1. a-Ge9Se60Si31: ML-DFT-r2SCAN (remark: a learned potential made the glass) low-frequency dielectric constant 7.6